Machine-learning estimates, not calculations

ML-estimated HSE06 gives Ti on In's site next to interstitial Na in bixbyite In2O3 an association energy for Ti_In(+1) + Na_i(+1) → Ti_In–Na_i(+2) of -0.21 eV.
ML-predicted HSE06 gives Zr on Hf's site next to interstitial H in HfO2 (Pca21) an energy lowering upon pairing, Zr_Hf(0) + H_i(+1) → Zr_Hf–H_i(+1) of -0.02 eV.
estimated HSE06 predicts that the Te_O-K_i complex in α-quartz SiO2 has a charge-neutral pair binding energy of 1.46 eV.
ML-estimated HSE06 gives the 1NN complex of Sr substituting for Ga with substitutional Ge on the Ga site in monoclinic Ga2O3 a defect-pair binding energy for Ge_Ga(+1) + Sr_Ga(-1) → Ge_Ga–Sr_Ga(0) of 0.48 eV.